These calculated values have been blurred a little, so none is exact

According to approximate HSE06 hybrid DFT, a substitutional Y impurity at the Hf site neighboring a substitutional Y impurity at the Hf site in HfO$_{2}$ (Pca2$_{1}$) has a binding energy (positive if they attract) (Fermi level at mid-gap) of -0.37 eV.